Output of a DFT surrogate for materials that may not exist (not calculations):

Sr₈As₅Br in I4̄ was studied in ML-r2SCAN+rVV10, where its effective mass of holes equals 0.8 m_e. LiMgCrF6 in P-31c was studied in ML-r2SCAN+U, where its effective mass of holes equals 27 m_e. Na2FeGeS4 in I-4 was studied in ML-r2SCAN meta-GGA, where its effective mass of holes equals 9 m_e. yttrium titanium tungsten oxide (Y₂TiWO₈) in C2 was studied in ML-r2SCAN meta-GGA, where its effective mass of holes equals 3.0 m_e. Within ML-r2SCAN+U, BaV2(P2O7)2 in C2/c is found to have an effective mass of holes of 11 m_e. Within ML-r2SCAN+rVV10, TlCeP₂Se₆ in P2₁/c is found to have an effective mass of holes of 14 m_e. Within ML-r2SCAN meta-GGA, Ca₂SnO₂S₂ in P31m is found to have an effective mass of holes of 1.4 m_e. NaCaAsO4 in Pnma was studied in ML-r2SCAN meta-GGA, where its effective mass of holes equals 5 m_e.